Estimates, from a fitted model

# ML-estimated average atomic volume [Å³]; ML-estimated enthalpy of formation from the elements [eV/atom]; ML-estimated Debye θ [K]; ML-estimated polycrystalline bulk modulus [GPa]
InAlCu$_{2}$Se$_{4}$: 22.9, -0.65, 246, 63
EuAg$_{2}$WC$_{2}$O$_{9}$: 12.91, -1.79, 265, 71
S9H6O3W: 16.81, -0.46, 207, 11.8
Ga$_{2}$(PO$_{4}$)(OH)$_{3}$: 9.53, -1.94, 503, 75
NaSmO$_{2}$: 14.69, -3.03, 408, 86
LaHC3ClO2: 14.04, -1.42, 305, 42.6
Cs$_{2}$Zn$_{3}$PdCl$_{12}$: 28.3, -1.45, 161, 15.6
NbGe$_{1.98}$Sn$_{0.02}$: 16.37, -0.37, 478, 156
K$_{4}$Rh$_{6}$S$_{11}$: 19.94, -0.80, 274, 60
CsLaH4Br4O2 (Pnma): 21.9, -1.68, 160, 16.3
Mn$_{4}$Cl$_{4}$Rh: 20.1, -1.00, 248, 35.2
Ho$_{4}$CrGa$_{12}$: 18.34, -0.53, 312, 87
La$_{2}$MgZrO$_{6}$: 13.12, -3.68, 474, 141
Ce$_{3}$Si$_{2}$Pd$_{6}$: 19.15, -0.92, 217, 103
Eu2Cu2Os3O11: 11.90, -1.72, 354, 179
MnHO$_{1.6}$Br$_{0.4}$: 11.82, -1.57, 326, 48.0
SnHgAg$_{2}$S$_{4}$: 24.3, -0.30, 183, 49.3
Na$_{6}$Ca$_{4}$Y$_{3}$Mn$_{4}$F$_{31}$: 13.33, -3.64, 404, 67
Ge$_{3}$Cu$_{2}$O$_{8}$: 10.67, -1.61, 493, 123
Cs$_{3}$NdP$_{4}$PbO$_{14}$: 17.58, -2.62, 279, 38.8
Mg$_{2}$H$_{2}$Se$_{2}$O$_{7}$: 11.68, -1.68, 424, 53
Ca23Gd6C (Fm-3m): 40.5, -0.06, 196, 20.9
CsTmTeBr$_{2}$O$_{3}$: 26.4, -2.19, 158, 22.0
ZrCs$_{10}$C$_{4}$MoO$_{2}$: 34.9, -0.53, 115, 16.1